Estimated by a model fitted to DFT

I-42d CaGeN2(110) on I41/a CaWO4(001) by ML-estimated r2SCAN+rVV10 => work of separation W_sep 1.07 J/m^2
Rh (001)–CaO (110) interface by ML-estimated r2SCAN+rVV10 (remark: this method failed a lab check: a work of adhesion's change between two substrates) => work of separation W_sep 1.77 J/m^2
orthorhombic Pd3S (110) grown on orthorhombic La3TaO7 (001) by ML-estimated r2SCAN+rVV10 (remark: this method failed a lab check: work of separation) => work of separation W_sep 1.08 J/m^2
CsCl-type PrMg (110) grown on rhombohedral LaAlO3 (11-20) by ML-estimated r2SCAN+rVV10 (remark: this method failed a lab check: work of separation) => work of separation W_sep 2.04 J/m^2
cubic ThN (100) grown on hexagonal Be (0001) by ML-estimated r2SCAN+rVV10 => work of separation W_sep 2.28 J/m^2
tetragonal TaAs (001) grown on cubic SrF2 (110) by ML-estimated r2SCAN+rVV10 (remark: this method failed a lab check: work of separation) => work of separation W_sep 0.55 J/m^2
orthorhombic IrSi (101) grown on scheelite-type SrZnF4 (101) by ML-estimated r2SCAN+rVV10 (remark: this method failed a lab check: work of separation) => work of separation W_sep 1.35 J/m^2
cubic Si (110) grown on tetragonal InGaP2 (001) [zincblende (100)] by ML-estimated r2SCAN+rVV10 => work of separation W_sep 1.82 J/m^2